Neural-network predictions for real and hypothetical materials (not simulated directly).

Calculations on a LiYSi(100) slab in Pnma with ML-DFT-r2SCAN yield a predicted band gap at the surface of 0.21 eV. With ML-r2SCAN+rVV10 with HSE06 band edges, we obtain for the Ba$_{2}$ZrO$_{4}$(001)/Ge$_{3}$N$_{4}$(10$\bar{1}$0) heterojunction a conduction band discontinuity ΔE$_{c}$ (positive if higher in Ba$_{2}$ZrO$_{4}$) of -0.25 eV. With ML-DFT-r2SCAN, we obtain for Ru$_{2}$Zr$_{3}$In in P4/mmm a reflectance at the local minimum of the reflection spectrum of 49.3 %. With ML-DFT-r2SCAN, we obtain for Mg16SnGe2BiPt2 in R3m a volume-normalised absorption cross-section of a small spherical particle in water over 400–700 nm of 11.0 μm²/μm³. Calculations on AuY in Cmcm with ML-DFT-r2SCAN yield a predicted E$_{g}$ (with SOC) of 0.00 eV. With ML-DFT-r2SCAN, we obtain for SnAgPdFe in P4mm a longitudinal wave velocity of 4.07 km s⁻¹. Calculations on Sc6Ir3Pd in P21/m with ML-DFT-r2SCAN yield an ω$_{p}$,min of 1.91 eV. Calculations on Mg$_{4}$IrY$_{5}$ in P4/mmm with ML-DFT-r2SCAN (remark: probably metallic, and in good metals electrons carry most of the heat) yield a κ$_{min}$ of 0.557 W/m·K. Calculations on the Fe(110)/TaN-terminated Ta$_{2}$N(10$\bar{1}$1) interface with ML-r2SCAN+rVV10 (remark: this method failed a lab check) yield a wetting angle of 78 degrees. Calculations on Hf$_{2}$P$_{2}$N$_{2}$O$_{11}$ in Imma with ML-r2SCAN+rVV10 yield a predicted E$_{g}$ (with SOC) of 2.68 eV. Calculations on MnK$_{4}$O$_{4}$ in P$\bar{1}$ with ML-r2SCAN+U yield a magnetic moment per atom of 0.272 μB/atom. Calculations on Y5Cr5Rh6N6 in I4mm with ML-DFT-r2SCAN yield a bulk-to-shear modulus ratio of 1.89.